crystal & space group & case & method & remark & result \\
\hline
Ag6TiCu & #38 & - & ML-DFT (r2SCAN) & - & bulk resistivity at room temperature 23.4 μΩ·cm \\
a-Ge0.18As0.25Te0.57 & - & - & ML-r²SCAN+D3 & a learned potential made the glass & energy of formation 0.09 eV atom⁻¹ \\
β-Al0.75Ga1.25O3/β-Al0.25In0.25Ga1.5O3 interface, strained to β-Al0.25Ga1.75O3 (010) & - & - & an ML model of a dielectric-dependent hybrid + spin-orbit coupling & this method failed a lab check & valence band offset (β-Al0.75Ga1.25O3 relative to β-Al0.25In0.25Ga1.5O3) -0.01 eV \\
Ra3YMg3P3H6 & Fdd2 & - & ML-DFT (r2SCAN) & - & electron effective mass m* 0.60 m_0 \\
PuNi3-type YNi3 & - & (01-12) surface & ML-DFT (r2SCAN) & - & work function Φ 3.72 eV \\
a-B0.64Hf0.2Zr0.16O1.68 & - & - & ML-r²SCAN+rVV10 & a learned potential made the glass & Young's modulus 75 GPa \\
ZnSe/AlP0.6875Sb0.3125 interface, strained to ZnSe (001) & - & - & ML-HSE06 + spin-orbit coupling & this method failed a lab check & valence band offset (ZnSe relative to AlP0.6875Sb0.3125) -0.88 eV \\
Be3Tl on amorphous SiO2 & - & - & ML-DFT (r2SCAN) & a learned potential made the glass & unrelaxed work of adhesion 0.78 J/m^2 \\
P4/mmm CoPt(100) on I-42m Cu2CdSnS4(001) & - & - & ML-r²SCAN+rVV10 with HSE06 band edges & this method failed a lab check & electron barrier height 0.33 eV \\
Ge2Nb2O7 & #4 & - & ML-DFT (r2SCAN) & - & ion-clamped dielectric constant (r²SCAN) 5.35 \\
Mo & - & single palladium impurity atom & ML-DFT (r2SCAN) & - & enthalpy of solution from the pure element 0.95 eV \\
Na2ScSbS4 & #111 & - & ML-DFT (r2SCAN) & - & effective mass of holes 0.36 m_0 \\
Ra2ZnAs2 & #36 & - & ML-r²SCAN+rVV10 & - & electron effective mass m* 0.162 m_0 \\
Mo7CS16 & Cm & - & ML-DFT (r2SCAN) & - & ion-clamped dielectric constant (r²SCAN) 10.9 \\
W(110) on YPO4(100) (zircon structure) & - & - & ML-r²SCAN+rVV10 with HSE06 band edges & - & electron barrier height 3.44 eV \\
Bi3AlO6 & #9 & (010) surface & ML-DFT (r2SCAN) & - & γ_surf 0.58 J/m^2 \\
YPbSnGeTe4 & #47 & - & ML-r²SCAN+rVV10 & - & shear modulus 26.4 GPa \\
RuHg7P16 & #1 & - & ML-hybrid DFT (HSE06) & - & estimated bandgap 0.56 eV \\
P-4m2 InGaSb2(100) [zincblende (110)] on Pnnm RuP2(101) & - & - & ML-r²SCAN+rVV10 with HSE06 band edges & - & valence band offset (InGaSb2 relative to RuP2) 0.31 eV \\
Sr4Al6O13 & I-43m & - & ML-DFT (r2SCAN) & - & shear modulus 30.1 GPa \\
rhombohedral trifluoride-structured AlF3(11−20) covered by Ni(001) & - & - & ML-r²SCAN+rVV10 with HSE06 band edges & - & electron barrier height 2.18 eV \\
amorphous silicon strontium oxynitride (Sr/(Si+Sr) = 0.07, N/(N+O) = 0.2) & - & - & ML-DFT (r2SCAN) & a learned potential made the glass & estimated bandgap with tail states 3.68 eV \\
NaAgSiF6 & Pnma & Ag on F's site & ML-r²SCAN with HSE06 band edges & further charges may be stable & charge-state transition level (0/−) referenced to the VBM 3.98 eV \\
anti-rutile-structured Ti2N(111) covered by Ru(0001) & - & - & ML-r²SCAN+rVV10 & this method failed a lab check & ideal work of separation (W_sep) 4.12 J/m^2 \\
Sr5Zn2Mo4Se12O4 & #87 & (112) surface, from the bulk band edges & ML-hybrid DFT (HSE06) & - & ionisation energy 5.26 eV \\
Rb8MgBe3Se2O14 & #2 & temperature: 300 & ML-DFT (r2SCAN) & - & average LTC at room temperature excluding isotope scattering, from r2SCAN Boltzmann transport calculations 0.75 W m⁻¹ K⁻¹ \\
Hf3AlCu6Ag2 & #12 & (401) surface & ML-RPBE & - & RPBE-calculated hydrogen adsorption energy ΔE_H* -0.61 eV \\
monolayer BiOBr on NiTe2 & - & - & ML-r²SCAN+rVV10 & - & rigid work of separation 0.24 J/m^2 \\
HfIrMoS7 & C2/m & (100) surface & ML-r²SCAN+D4 & - & work function Φ 6.03 eV \\
PbTiO3/LaAl0.5Sc0.5O3 on LaScO3(001) & - & - & an ML model of a dielectric-dependent hybrid + spin-orbit coupling & this method failed a lab check & valence band offset (PbTiO3 relative to LaAl0.5Sc0.5O3) 1.13 eV \\
K2NaLiO2 & #72 & - & ML-r²SCAN+rVV10 & - & effective mass of holes 4.7 m_0 \\
AlC4N2H4Br3 & #15 & vacant N site & ML-r²SCAN with HSE06 band edges & further charges may be stable & charge-state transition level (0/−) referenced to the VBM 2.35 eV \\